Machine-learning estimates, not calculations

Calculations on I4/mcm Pt3Ge(101)/P4/nmm LaOCl(001) with ML-predicted r²SCAN+rVV10 (remark: this method failed a lab check: work of separation) yield a work per unit area to separate the interface into two free surfaces of 0.48 J/m^2.
With ML-predicted r²SCAN+rVV10, we obtain for P63/mmc Be(0001)/R-3m Ti8C5(01-12) a work per unit area to separate the interface into two free surfaces of 2.99 J/m^2.